Properties predicted by machine learning for real and hypothetical materials (not simulated directly):

[ML-r2SCAN meta-GGA] W–Ni–Al glass (69 at.% W, 19 at.% Ni and 12 at.% Al) (remark: a learned potential made the glass): avg. bond length = 2.785 Å
[ML-r2SCAN+U shifted to the HSE06 gap] LiAsO2 (R-3m): n(0) = 1.96
[ML-r2SCAN shifted to the HSE06 gap] NaRb3SbAsSe7 (P21): long-wavelength birefringence = 0.137
[ML-r2SCAN meta-GGA] Ni4ThHo (Pmmm) (remark: 4f moments left out): largest atom-resolved magnetic moment = 0.259 μB
[ML-r2SCAN meta-GGA] Ga5PtY3 (P-62m): luminous transmittance of a 10 nm thick film = 17.9 %
[ML-r2SCAN+rVV10] hexagonal InN (10-10)/rhombohedral Bi2Te2S (0001) interface: potential step due to the interface dipole = 0.22 eV
[ML-r2SCAN meta-GGA] ScHf9Y2Se12 (Cm): Poisson's coefficient ν = 0.259
[ML-r2SCAN meta-GGA] Fe2SrGe2 (P-6m2): resistivity scaling figure of merit ρλ for the best axis = 28.0 ×10⁻¹⁶ Ω m²
[ML-r2SCAN+rVV10 and r2SCAN] SiBr2Se6 (C2/m): hole-polaron binding energy Eb = 27.5 meV
[ML-r2SCAN meta-GGA] PaK3Si2O8 (P-3m1), neutral oxygen vacancy: vacancy-induced change in total magnetic moment = 0.007 μB
[ML-r2SCAN+rVV10 and r2SCAN] SeOF2 (P21): electron Fröhlich coupling constant = 5.5
[ML-r2SCAN meta-GGA] CaFe2O4-type In2SrO4: transverse acoustic velocity = 3.24 km/s
[ML-r2SCAN meta-GGA] FeV3Zr2 (R-3m): resistivity scaling figure of merit ρλ for the best axis = 12.9 ×10⁻¹⁶ Ω m²
[ML-DD-r2SCANH with spin-orbit coupling] Fe10Mo3O24 (C2): Eg^dir − Eg (DD-r2SCANH) = 0.041 eV
[ML-r2SCAN+rVV10] BiHfBaSb3 (Pmmm): transverse acoustic velocity = 1.75 km/s
[ML-r2SCAN+rVV10 shifted to the HSE06 gap] Gd2H2Br3Cl (P3m1): long-wavelength birefringence = 0.071
[ML-r2SCAN+U] AlTlCu2Sr2O7 (Ima2): largest spin magnetic moment in an atom-centered sphere = 0.60 μB
[ML-r2SCAN+rVV10] P42/mnm TaO2(100) on Pnma LaInO3(110): shortest interfacial contact distance = 1.87 Å
[ML-r2SCAN meta-GGA] CuAs2S4 (Fd-3m): formation energy per atom including spin-orbit coupling = -0.13 eV per atom
[ML-r2SCAN+rVV10] NiSiSb2 (101) (I-42d): isotropic part of the surface stress tensor (positive for tension) = 1.95 N/m
[ML-r2SCAN+rVV10] SnBiCsS4 (P21/c): average sound velocity = 1.87 km/s
[ML-r2SCAN+U] FrFeCl3 (C2/c): energy separation to the next valence band of the same spin = 0.091 eV
[ML-r2SCAN meta-GGA] RhCu4Zn (Cmmm): mass density = 9.6 g/cm³
[ML-r2SCAN meta-GGA] SiPdAl2 (Cmcm): resistivity scaling figure of merit ρλ for the best axis = 12.1 ×10⁻¹⁶ Ω m²
[ML-r2SCAN meta-GGA] GaHf6Mg (P4/mmm): estimated electronic band gap Eg with SOC included = 0.00 eV
[ML-r2SCAN+rVV10] cubic V3Sn (100)/rhombohedral RbHoSe2 (10-14) interface: shortest interfacial contact distance = 2.51 Å
[ML-r2SCAN meta-GGA] BiAl2O2 (Cmce): total DOS at the Fermi energy = 0.114 per eV per atom
[ML-r2SCAN with HSE06 band edges] Cu3Nb3CaSO9 (Pc), nickel-on-copper substitution, in the growth environment that most promotes this defect (remark: further charges may be stable): formation energy at the VBM for charge state 0 = 1.07 eV
[ML-r2SCAN meta-GGA] YIr2HfLa (I-4m2): imaginary part of the dielectric function at 633 nm = 17.8
[ML-optB86b-vdW] Pd3Se4 (Fd-3m): net magnetic moment μ = 0.000 Bohr magnetons per atom
[ML-r2SCAN meta-GGA] Pt3RuY2Ge4 (P-4m2): rms band velocity at the Fermi level = 5.78 ×10⁵ m/s
[ML-r2SCAN meta-GGA] BiPS (P213): h⁺ polaron eff. mass = 0.48 m₀